Estimated by a model fitted to DFT

[estimated r2SCAN+rVV10] RuO2 (110) (P42/mnm) covered by YH2 (110) (Fm-3m): work of separation = 3.86 J/m²
[estimated r2SCAN+rVV10] P-3m1 Co2AlSi2(11-20) on P212121 Ag2SiO3(010) (remark: this method failed a lab check: work of separation): work of separation = 2.14 J/m²
[estimated r2SCAN+rVV10] CrI3 (0001) (R-3) covered by InSe (0001) (P63/mmc): work of separation = 0.26 J/m²
[estimated r2SCAN+rVV10] Ag5SbS4 (010) (Cmc21) covered by YSi (010) (Cmcm) (remark: this method failed a lab check: work of separation): work of separation = 2.07 J/m²
[estimated r2SCAN+rVV10] ThCu2P2 (10-11) (P-3m1) covered by Tb2O2Te (102) (I4/mmm): work of separation = 1.13 J/m²
[estimated r2SCAN+rVV10] CdCN2 (11-20) (R-3m) covered by Fe (110) (Im-3m) (remark: this method failed a lab check: work of separation): work of separation = 1.65 J/m²
[estimated r2SCAN+rVV10] Pd3P2S8 (0001) (P-3m1) covered by Pb (100) (Fm-3m) (remark: this method failed a lab check: work of separation): work of separation = 0.21 J/m²
[estimated r2SCAN+rVV10] AlGaAs2 (100) (P-4m2) [zincblende (110)] covered by ScAl3 (111) (Pm-3m) (remark: this method failed a lab check: work of separation): work of separation = 1.47 J/m²
[estimated r2SCAN+rVV10] RhTe (10-10) (P63/mmc) covered by Pt (110) (Fm-3m): work of separation = 2.48 J/m²
[estimated r2SCAN+rVV10] P6/mmm TaB2(0001) on R-3m MgB9N(10-11) (remark: this method failed a lab check: work of separation): work of separation = 4.36 J/m²
[estimated r2SCAN+rVV10] Pnma PdGe(101) on P42/mnm RuO2(110): work of separation = 2.01 J/m²
[estimated r2SCAN+rVV10] I4/mcm Ta2Ni(211) on P63mc MoN(11-20): work of separation = 4.83 J/m²
[estimated r2SCAN+rVV10] Mo (110) on B-terminated AlB2 (0001) (remark: this method has passed no lab check, and failed one on pairs that react): work of separation = 5.01 J/m²
[estimated r2SCAN+rVV10] P63/mmc Pt2Si3(0001) on P-3m1 Nd2O3(0001) (remark: this method failed a lab check: work of separation): work of separation = 1.96 J/m²
[estimated r2SCAN+rVV10] LaInO3 (100) (Pnma) covered by CuI (110) (F-43m): work of separation = 0.84 J/m²
[estimated r2SCAN+rVV10] Cmcm Zr3AlN(001) on P63/mmc Pt2B(10-10): work of separation = 4.01 J/m²
[estimated r2SCAN+rVV10] ZrGe (110) (Pnma) covered by Bi (01-12) (R-3m): work of separation = 1.27 J/m²
[estimated r2SCAN+rVV10] TiSe (10-10) (P63/mmc) covered by CoSi2 (111) (Fm-3m): work of separation = 1.43 J/m²
[estimated r2SCAN+rVV10] W (100) (Im-3m) covered by YRh2 (111) (Fd-3m): work of separation = 4.4 J/m²
[estimated r2SCAN+rVV10] CaHI (001) (P4/nmm) covered by Cu2CdSnTe4 (001) (I-42m): work of separation = 0.16 J/m²
[estimated r2SCAN+rVV10] P63/mmc CuAlO2(10-10) on I4/mmm K2MgH4(001): work of separation = 0.43 J/m²
[estimated r2SCAN+rVV10] Pm-3m TmAu(110) on P4/mmm TiAl(110): work of separation = 2.38 J/m²
[estimated r2SCAN+rVV10] LaBO3 (100) (Pnma) covered by PdSi (101) (Pnma) (remark: this method failed a lab check: work of separation): work of separation = 0.93 J/m²
[estimated r2SCAN+rVV10] AgBr (100) (Fm-3m) covered by Hf (10-11) (P63/mmc) (remark: this method failed a lab check: work of separation): work of separation = 2.31 J/m²
[estimated r2SCAN+rVV10] YSe (100) (Fm-3m) covered by Al (111) (Fm-3m): work of separation = 1.17 J/m²
[estimated r2SCAN+rVV10] Ba2ZnAs2 (110) (Ibam) covered by Ag3AsS4 (010) (Pmn21): work of separation = 1.03 J/m²
[estimated r2SCAN+rVV10] Ag (001) on LiGaO2 (010) (remark: this method failed a lab check: a work of adhesion's change between two substrates): work of separation = 0.89 J/m²
[estimated r2SCAN+rVV10] Hf5Ge3 (10-10) (P63/mcm) covered by TaN (10-11) (P-6m2): work of separation = 3.73 J/m²
[estimated r2SCAN+rVV10] LuPd (100) (Pm-3m) covered by Pt (111) (Fm-3m): work of separation = 5.28 J/m²
[estimated r2SCAN+rVV10] KO (010) (Cmce) covered by TbAs (100) (Fm-3m) (remark: this method failed a lab check: work of separation): work of separation = 0.73 J/m²
[estimated r2SCAN+rVV10] Rh (001) on VC (001) (remark: this method has passed no lab check, and failed one on pairs that react): work of separation = 3.84 J/m²
[estimated r2SCAN+rVV10] Rh (110) (Fm-3m) covered by NbSi2 (10-10) (P6222): work of separation = 5.88 J/m²